formula; space group; theory; CBM effective mass [m0]
orthorhombic CdH2F4; No. 70; ML-DFT (r2SCAN); 0.52